Surrogate-model predictions

ML-estimated HSE06 gives the first-neighbour pair formed by Fe at an interstitial site and Mg occupying one Si site in hafnon, HfSiO4 a binding energy (positive if they attract) (Fermi level at mid-gap) of 1.56 eV. ML-predicted HSE06 predicts that a complex of Te substituting for O and a Co interstitial in monoclinic HfO2 has a binding energy (positive if they attract) (Te_O(0) + Co_i(-1) → Te_O–Co_i(-1)) of 0.85 eV.